Wherever a method is named below, the value is a machine-learned estimate of what it would give, not a calculation or measurement. Some random noise has been added.

Next is In occupying one Si site sitting between the Pd film and the Si(110) surface (remark: an idealized interface), where ML-estimated r2SCAN puts the interfacial dopant segregation energy at -1.21 eV.
If you need the segregation energy (minimum dopant energy over interface sites minus its energy within the semiconductor) for P at a site normally held by Si at the interface that SiGe(001) forms with ZrGe2 (remark: an idealized interface), ML-estimated r2SCAN gives about -0.27 eV.
Method: ML-estimated r2SCAN; property: interfacial segregation energy; structure: N occupying one Ge site at the interface of Ge(110) with an overlayer of ZrGe2 (remark: an idealized interface); value: -2.33 eV.
Estimated segregation energy (negative when the best interface site is more stable than a site inside the semiconductor) for the Al/SiGe(001) heterointerface hosting P on the Si sublattice (remark: an idealized interface) (ML-estimated r2SCAN): about -0.76 eV.
For Se occupying one Ge site located at the Ge(110)/NbGe2 boundary (remark: an idealized interface), the interface segregation energy (lowest-energy interface site minus semiconductor bulk site) expected from ML-estimated r2SCAN is -2.96 eV.
Based on ML-estimated r2SCAN, the interface segregation energy (referenced to the dopant inside the semiconductor, negative if the best interface site attracts it) for an extra Mn atom between lattice sites where HfGe2 meets Ge(001) (remark: an idealized interface) is estimated at -2.9 eV.
Our ML-estimated r2SCAN estimate of the bulk-to-interface segregation energy for the Au interstitial at the boundary between SiGe(110) and a film of Pd (remark: an idealized interface) is -3.0 eV.
Here the interface segregation energy (referenced to the dopant inside the semiconductor, negative if the best interface site attracts it) for the Be_Si substitutional defect at the LaZn/Si(001) interface (remark: an idealized interface) is given by ML-estimated r2SCAN as about -2.25 eV.
